Q: What does ML-r2SCAN+rVV10 give for monolayer TiS3 on Os(10-10)?
A: The rigid work of separation is 4.13 J/m^2.

Q: What does ML-r2SCAN give for triclinic HoMo15C8 in P1 (remark: 4f levels left out)?
A: The predicted E$_g$ is 0.00 eV.

Q: What does ML-optB86b-vdW give for AuSb$_2$F$_{12}$ in P$\bar{1}$?
A: The formation energy is -2.04 eV atom⁻¹.

Task: estimate the ML-r2SCAN+rVV10 result for the Mg(0001)/1L HfSe$_2$ junction.
Answer: rigid work of separation 0.55 J/m^2

Q: What does ML-r2SCAN+rVV10 with HSE06 band edges give for the Sn(100)–Zr-ended SrZrO$_3$(010) interface?
A: The Schottky barrier height for electrons is 1.74 eV.

Task: estimate the ML model of the study of a defect (r2SCAN, against HSE06's band edges) result for Mn on N's site in Zn2SnSiN4 in Pmn21 (remark: further charges may be stable).
Answer: defect formation energy for a midgap Fermi level, minimized over the allowed atomic chemical potentials 3.61 eV

Task: estimate the ML-HSE06 result for B$_\text{i}$ in stillwellite-type barium borophosphate (remark: further charges may be stable).
Answer: transition level ε(0/-) measured from the VBM 4.70 eV

Q: What does ML-r2SCAN+rVV10 with HSE06 band edges give for a hexagonal LaCu$_2$(0001)/trigonal Ge$_2$Sb$_2$Te$_5$(0001) stack (remark: this method failed a lab check)?
A: The Schottky barrier height for electrons is -0.02 eV.

Q: What does ML-r2SCAN give for TcTl/amorphous HfO$_2$ (remark: a learned potential made the glass; this method failed a lab check)?
A: The effective work function is 3.97 eV.

Task: estimate the ML-r2SCAN+rVV10 result for As$_2$Se in P$\bar{3}$m1.
Answer: formation energy 0.00 eV atom⁻¹

Task: estimate the ML-r2SCAN result for a (101)-oriented CoLu$_2$B$_6$ surface in Pbam.
Answer: E$_{surf}$ 2.53 J/m^2

Task: estimate the ML-HSE06 result for Cu$_\text{Cd}$ in Ag$_2$CuCd$_3$Al$_3$S$_9$ in P$\bar{1}$ (remark: further charges may be stable).
Answer: transition level ε(0/-) measured from the VBM 0.57 eV